Output of a DFT surrogate for real and hypothetical materials (not calculations)

1. tetragonal Ga1 Hf2 Ti1 (P4/mmm, no. 123): ML-HSE06 estimated electronic band gap 0.00 eV